Estimates for ideal, clean interfaces

Li3Sb(111) (Fm-3m)/AgCuS(100) (Cmcm) by ML-predicted r2SCAN+rVV10 → separation work 0.83 J/m2
Ir2Si(010) (Pnma)/CeO2(110) (Fm-3m) by ML-predicted r2SCAN+rVV10 (remark: this method failed a lab check: work of separation) → separation work 1.75 J/m2
Cu2CdSnTe4(101) (I-42m)/GeS(100) (Pnma) by ML-predicted r2SCAN+rVV10 → separation work 0.3 J/m2
HfSi2(010) (Cmcm)/CaTiO3(001) (Pnma) by ML-predicted r2SCAN+rVV10 (remark: this method failed a lab check: work of separation) → separation work 1.69 J/m2
P4/mbm Mo3B2(110) on P63/mmc Os(10-11) by ML-predicted r2SCAN+rVV10 → separation work 6.68 J/m2
LiPd(10-11) (P-6m2)/Pb(111) (Fm-3m) by ML-predicted r2SCAN+rVV10 → separation work 1.65 J/m2
TbZn(110) (Pm-3m)/PtTe2(0001) (P-3m1) by ML-predicted r2SCAN+rVV10 → separation work 1.64 J/m2
ThN(100) (Fm-3m)/Zr2Ni(101) (I4/mcm) by ML-predicted r2SCAN+rVV10 → separation work 2.61 J/m2